# ML estimates for known or invented materials (not first-principles results)

formula & space group & case & method & remark & result \\
\hline
Ni$_{13}$Lu$_{4}$C$_{4}$ & Cmmm, orthorhombic & (001) slab & ML-RPBE & - & O adsorption energy (RPBE) -0.97 eV \\
Mg3Al2Si3O12 & Ia-3d & B on Si's site & ML-r²SCAN with HSE06 band edges & further charges may be stable & (+1/0) level relative to the valence band maximum 1.21 eV \\